Estimated by a model fitted to DFT

compound	system	method	migration barrier [eV]
4H-SiC	vacancy-mediated indium diffusion on the silicon sublattice, 1+ charge state	estimated DFT-r2SCAN	6.15